Surrogate-model predictions

Task: estimate the ML-HSE06 result for the first-neighbour pair formed by the B_Hf substitutional defect and the Cu-on-Hf substitution in polar orthorhombic HfO2 (remark: shallow levels aren't counted).
Answer: transition level above valence band (+1/0) 0.85 eV

Q: What does surrogate r2SCAN give for N on interstitial sites [-1] in SiC (3C)?
A: The kinetic barrier to long-range diffusion is 2.33 eV.